Task: estimate the ML-DFT (r2SCAN) result for BiCuZrS4 (Imma, #74).
Answer: hole effective mass 0.6 mₑ

Task: estimate the ML-DFT (r2SCAN) result for NaAg4F7 (P1, #1).
Answer: hole effective mass 11 mₑ

Task: estimate the ML-DFT (r2SCAN) result for BiGa(PO4)2 (P-3, #147).
Answer: hole effective mass 3.0 mₑ

Task: estimate the ML-DFT (r2SCAN) result for Rb2PbCuF8 (P-1, #2).
Answer: hole effective mass 19 mₑ